A fitted model's guesses for known or invented materials (not first-principles results):

When VNb2Cu3 intermetallic (No. 51) is calculated with ML-DFT (r2SCAN), the predicted band gap is 0.00 eV.

We ran ML-hybrid DFT (HSE06) on zinc tantalum oxide (ZnTa14O25) (No. 15) and found that its predicted band gap is 0.76 eV.

When hafnium osmium nitride (Hf3OsN) (No. 63) is calculated with ML-DFT (r2SCAN), the predicted band gap is 0.00 eV.

When LiTaIr3 intermetallic (No. 166) is calculated with ML-DFT (r2SCAN), the plasma frequency is 4.17 eV.

We ran ML-r²SCAN+rVV10 on R-3m NaErS2(0001) on Pnma GeS(100) (remark: this method failed a lab check) and found that its work of separation is 0.34 J/m².

When amorphous As30Te28Se27S15 (at.%) is calculated with ML-r²SCAN+rVV10 (remark: a learned potential made the glass), the density is 4.60 g/cm³.

We ran ML-r²SCAN+U on potassium cobalt platinum oxide (KCoPt2O6) (No. 162) and found that its electron effective mass is 4.4 electron masses.

When Sc12Cr5C15 (P-62m) is calculated with ML-DFT (r2SCAN), the formation energy is -0.49 eV per atom.